Approximate values from a learned model (not simulated directly):

Q: What does ML-r2SCAN+U, with HSE06's ε∞ give for NiFe2F8 (space group C2)?
A: The static dielectric constant is 7.1.

Q: What does ML-r2SCANh give for CaTa2Nb2CdO12 (space group Pbam)?
A: The static dielectric constant is 60.4.

Task: estimate the ML-r2SCAN and r2SCAN+rVV10 result for Br3ITl4 (space group P-421m).
Answer: static dielectric constant 18.0

Q: What does ML-r2SCAN+U give for AgAsMo4O15 (space group P321)?
A: The static dielectric constant is 14.1.

Task: estimate the ML-r2SCAN meta-GGA result for GeO5PaRb (space group P63/mmc).
Answer: static dielectric constant 11.4

Task: estimate the ML-r2SCAN+U, with HSE06's ε∞ result for CoLa2O6Pd (space group P21/c).
Answer: static dielectric constant 20.8

Task: estimate the ML-r2SCAN meta-GGA result for Ca2Sn(OH)6 (space group P21/c).
Answer: static dielectric constant 10.4

Q: What does ML-r2SCAN and HSE06 give for F8KNaYb2 (space group Cmcm)?
A: The static dielectric constant is 8.1.

Task: estimate the ML-r2SCAN+D4 result for Ca3(PO4)2 (space group P-1).
Answer: static dielectric constant 10.7

Q: What does ML-r2SCAN+U and HSE06 give for Na2Zn(SeCl4)2·2H2O (space group P-1)?
A: The static dielectric constant is 6.33.

Q: What does ML-r2SCAN meta-GGA give for ZnTb2O4 (space group Fd-3m)?
A: The static dielectric constant is 18.2.

Task: estimate the ML-r2SCAN and r2SCAN+rVV10 result for In3S2Sc3Se4 (space group Cmcm).
Answer: static dielectric constant 49.7

Q: What does ML-r2SCAN and r2SCAN+rVV10 give for Br4PbSn (space group C2/m)?
A: The static dielectric constant is 23.1.

Task: estimate the ML-r2SCAN meta-GGA result for zinc diphosphate (space group P21/c).
Answer: static dielectric constant 9.6

Q: What does ML-HSE06 hybrid DFT give for CdCo2O7Si2 (space group P-1)?
A: The static dielectric constant is 8.5.

Task: estimate the ML-r2SCAN meta-GGA result for As4Bi2O13 (space group C2/c).
Answer: static dielectric constant 16.4

Q: What does ML-r2SCAN meta-GGA give for Ca10CsGe2P5 (space group I422)?
A: The static dielectric constant is 19.7.

Task: estimate the ML-r2SCAN meta-GGA result for O6Sb2TiZn (space group P1).
Answer: static dielectric constant 25.4

Task: estimate the ML-r2SCAN meta-GGA result for Na2B12H12 (space group Fm-3).
Answer: static dielectric constant 4.40

Task: estimate the ML-r2SCAN and r2SCAN+rVV10 result for BiS3Si (space group R-3).
Answer: static dielectric constant 21.6

Task: estimate the ML-r2SCAN meta-GGA result for As2K2O8Zr (space group P-3).
Answer: static dielectric constant 9.5

Task: estimate the ML-r2SCAN meta-GGA result for Ir5P5Ta4 (space group I-4).
Answer: static dielectric constant 26.5

Task: estimate the ML-r2SCAN+U and HSE06 result for MoO6ScZr (space group P42nm).
Answer: static dielectric constant 65.2

Q: What does ML-PBE0 give for K2O4RbTa (space group R-3)?
A: The static dielectric constant is 6.28.

Task: estimate the ML-r2SCAN meta-GGA result for Ba3BiLiS6 (space group R-3c).
Answer: static dielectric constant 17.0

Task: estimate the ML-DFT (PBEsol) result for C5H6IN3O2 (space group P212121).
Answer: static dielectric constant 4.73

Task: estimate the ML-r2SCAN+U and HSE06 result for As2CaO8Sn2 (space group P-1).
Answer: static dielectric constant 11.7

Task: estimate the ML-r2SCAN meta-GGA result for HfNb2O7 (space group Pa-3).
Answer: static dielectric constant 11.5

Task: estimate the ML-r2SCAN+U and HSE06 result for potassium tetrafluorocobaltate(II) (space group I4/mmm).
Answer: static dielectric constant 6.6

Task: estimate the ML-r2SCAN meta-GGA result for LiMgN4WY (space group Pc).
Answer: static dielectric constant 10.9

Q: What does ML-r2SCAN meta-GGA give for silver gallium germanium sulfide (space group I-4)?
A: The static dielectric constant is 8.7.

Q: What does ML-r2SCAN meta-GGA give for double perovskite Ca2InO6Ta?
A: The static dielectric constant is 24.2.